In place of calculations or measurements, all entries below give a machine-learned model's estimate of what the named method would yield. Some random noise has been added.

Property: neutral-interstitial binding energy; system: the complex formed when one Au atom in an interstitial position joins a single Mg4V defect in diamond-cubic Ge (Fd-3m); ML-estimated HSE06 value: 3.72 eV.
Based on ML-estimated HSE06, the binding energy (positive if they attract) (between neutral defects) for a scandium–bromine defect pair (Sc_i–Br_O) in rutile tin dioxide (P4_2/mnm) is estimated at about -0.7 eV.
The table lists the ML-estimated HSE06 binding energy (positive if they attract) (between neutral defects) for the P(Si)–Ta(i) pair in orthorhombic Si2N2O (disilicon dinitride oxide) (No. 36) as 3.2 eV.
System: one Na atom in an interstitial position in the interfacial region of HfGa2/Ge(100) (remark: an idealized interface); functional: ML-estimated r2SCAN; dopant segregation energy (best interface site relative to the semiconductor interior, negative if the interface is preferred): about -1.12 eV.
The relaxed work of separation (impurity left on the energetically preferred surface) that ML-estimated r2SCAN assigns to the interface between NiAl(110) and VSi2(11-21) (C40 type) containing B at a coverage of 1/4 ML (remark: not checked against measurements) is 2.4 J m⁻².
For the platinum interstitial adjacent to a selenium atom occupying a silicon lattice site (Pt_{i}–Se_{Si}) in zinc blende Si0.5Ge0.5 (No. 216, ordered alloy structure), ML-estimated HSE06 gives the binding energy (positive if they attract) (between neutral defects) as 0.84 eV.
Modelling a nearest-neighbor H_O–Hf_i pair in tetragonal SrTiO3 with ML-estimated HSE06, one finds that the association energy (positive = bound) for neutral pair from neutral constituents is 0.5 eV.
At the ML-estimated HSE06 level, the pairing energy (positive if bound) for neutral pair from neutral constituents for the (La_Zn–V_Zn) defect complex in B4 zinc monoxide is about 3.0 eV.
Next is one Te atom in place of a host Si atom sitting between the Li film and the Si(100) surface (remark: an idealized interface), where ML-estimated r2SCAN puts the best-site segregation energy (interface minus semiconductor interior) at -4.7 eV.
In the case of a Nb atom occupying a Ge lattice site neighboring a Pd atom occupying a Ge lattice site in zinc-blende SiGe (No. 216, alloy in an ordered configuration), the binding energy (neutral pair from neutral constituents, positive = bound) from ML-estimated HSE06 is 1.87 eV.
